Surrogate-model predictions for known or invented materials

ML-r²SCAN run on Bi6InNa3O12 (P21), for T = 300 K finished: 90% thermal conductivity accumulation frequency = 194 cm^-1
ML-r²SCAN run on CdH6C7N6O2 (Pmm2), at 300 K finished: 90% thermal conductivity accumulation frequency = 157 cm^-1
ML-r²SCAN run on Sc2MgO4 (Pnma), for T = 300 K finished: 90% thermal conductivity accumulation frequency = 329 cm^-1
ML-r²SCAN run on ISi3 (R3), for T = 300 K finished: 90% thermal conductivity accumulation frequency = 150 cm^-1